A fitted model's guesses for known or invented materials (not calculations):

Compound  Space group  System  Functional  Result
KLa5Pu2O2  No. 47  -  ML-r²SCAN+rVV10  total density of states (TDOS) at EF 0.93 per eV per atom
KZr2(VO4)3  No. 167  -  ML-r2SCAN  estimated dE_g^dir/d ln V -1.87 eV
GaCrRhO6  P42nm  -  ML-r2SCAN  net magnetization 0.102 μB per atom
Y3Mg12Ti3Sn10  No. 12  neutral missing Mg atom  ML-r2SCAN  vacancy-induced Δμ_tot 0.000 Bohr magnetons